Surrogate-model predictions

ML-estimated HSE06 hybrid DFT gives a chlorine atom occupying an oxygen lattice site complexed with a vanadium interstitial in α-Al2O3 (space group R-3c, #167) (remark: shallow levels aren't counted) an acceptor ionization energy (0/-) of 7.81 eV.
estimated HSE06 hybrid DFT gives Fe(B)-Y(B) in h-BN (remark: shallow levels aren't counted) a transition level ε(+/0) measured from the VBM of 1.35 eV.
ML-predicted HSE06 hybrid DFT predicts that Be on Hf's site next to interstitial O in monoclinic HfO2 (space group P21/c) (remark: shallow levels aren't counted) has a transition level ε(-/2-) measured from the VBM of 1.97 eV.
ML-predicted HSE06 hybrid DFT predicts that N(O)-Mn(i) in alpha-OSn (remark: shallow levels aren't counted) has a transition level ε(2+/+) measured from the VBM of 0.45 eV.
surrogate HSE06 hybrid DFT gives Fe(Ga)-Hf(Ga) in monoclinic Ga2O3 (remark: shallow levels aren't counted) a transition level ε(+/0) measured from the VBM of 3.24 eV.
estimated HSE06 hybrid DFT gives P(O)-H(i) in hafnium zirconium oxide HfZrO4 (space group Pc, #7) (alloy with ordered site occupancy) (remark: shallow levels aren't counted) a transition level ε(2+/0) measured from the VBM of 2.47 eV.
surrogate HSE06 hybrid DFT gives Be(Si)-Li(i) in low quartz (O2Si) (remark: shallow levels aren't counted) an acceptor ionization energy (0/-) of 1.76 eV.
ML-predicted HSE06 hybrid DFT gives Li(Al)-Cl(i) in aluminum nitride AlN (remark: shallow levels aren't counted) an acceptor ionization energy (0/-) of 1.49 eV.
ML-estimated HSE06 hybrid DFT predicts that Sn on Zn's site next to Te on O's site in wurtzite ZnO (space group P63mc) (remark: shallow levels aren't counted) has a transition level ε(+/0) measured from the VBM of 2.45 eV.
surrogate HSE06 hybrid DFT gives Sb on C's site next to a vacancy of C in C (space group Fd-3m) (remark: shallow levels aren't counted) an acceptor ionization energy (0/-) of 2.26 eV.
ML-estimated HSE06 hybrid DFT gives Ag(Ge)-Fe(i) in Ge (remark: shallow levels aren't counted) an acceptor ionization energy (0/-) of 0.44 eV.
ML-predicted HSE06 hybrid DFT gives Fe(Y)-Zn(Y) in C-type O3Y2 (remark: shallow levels aren't counted) a transition level ε(2-/3-) measured from the VBM of 5.47 eV.
estimated HSE06 hybrid DFT gives Ta(Zr)-Co(i) in monoclinic O2Zr (remark: shallow levels aren't counted) a transition level ε(2+/+) measured from the VBM of 3.74 eV.
ML-HSE06 hybrid DFT gives C on S's site next to Ti on W's site in 2H-WS2 (space group P63/mmc) (remark: shallow levels aren't counted) a transition level ε(-/2-) measured from the VBM of 0.9 eV.
ML-predicted HSE06 hybrid DFT predicts that Ag on Cd's site next to a vacancy of Cd in zinc-blende CdTe (space group F-43m) (remark: shallow levels aren't counted) has a transition level ε(2-/3-) measured from the VBM of 0.93 eV.
ML-HSE06 hybrid DFT gives Mg(Si)-V(N) in N2OSi2 (space group Cmc2_1, #36) (remark: shallow levels aren't counted) an acceptor ionization energy (0/-) of 1.46 eV.
ML-predicted HSE06 hybrid DFT predicts that Si(O)-Be(i) in cubic In2O3 (remark: shallow levels aren't counted) has a transition level ε(6+/4+) measured from the VBM of 1.23 eV.
ML-predicted HSE06 hybrid DFT gives In(Ce)-Na(Ce) in ceria (CeO2) (remark: shallow levels aren't counted) a transition level ε(2-/4-) measured from the VBM of 1.64 eV.
ML-HSE06 hybrid DFT predicts that Na on C's site next to P on C's site in 4H-SiC (space group P63mc) (remark: shallow levels aren't counted) has a transition level ε(3+/2+) measured from the VBM of 0.42 eV.
ML-HSE06 hybrid DFT gives In(Ca)-O(i) in calcium fluoride CaF2 (space group Fm-3m, #225) (remark: shallow levels aren't counted) a transition level ε(+/0) measured from the VBM of 3.49 eV.
surrogate HSE06 hybrid DFT gives Na on Ga's site next to Se on P's site in zinc-blende GaP (space group F-43m) (remark: shallow levels aren't counted) an acceptor ionization energy (0/-) of 0.25 eV.
estimated HSE06 hybrid DFT predicts that Ba(Ga)-Zn(Ga) in gallium arsenide GaAs (remark: shallow levels aren't counted) has an acceptor ionization energy (0/-) of 0.46 eV.
surrogate HSE06 hybrid DFT gives Ag on Si's site next to interstitial Si in diamond cubic Si (space group Fd-3m) (remark: shallow levels aren't counted) an acceptor ionization energy (0/-) of 1.04 eV.
ML-HSE06 hybrid DFT gives Hf on Cu's site next to Y on Cu's site in Cu2O (space group Pn-3m) (remark: shallow levels aren't counted) a transition level ε(2+/+) measured from the VBM of 0.9 eV.